Estimates for ideal, clean interfaces

estimated r2SCAN+rVV10 predicts that layered LiNbO₂(0001) covered by orthorhombic CaAg(010) (remark: this method failed a lab check: work of separation) has an interfacial work of separation of 1.01 J m-2.
estimated r2SCAN+rVV10 gives cubic RuS₂(100) covered by cubic ZrRu(111) (remark: this method failed a lab check: work of separation) an interfacial work of separation of 2.94 J m-2.